These calculated values have been blurred a little, so none is exact

## Hf0.5Zr0.5O2 in hafnia's polar orthorhombic form, with Hf and Zr in alternate (001) planes, complex of a N_O substitution and substitutional nitrogen on the oxygen sublattice
approximate HSE06 results
remark: N_O–N_O(+4) may not be converged
energy lowering upon pairing, N_O(+2) + N_O(+2) → N_O–N_O(+4): 2.7 eV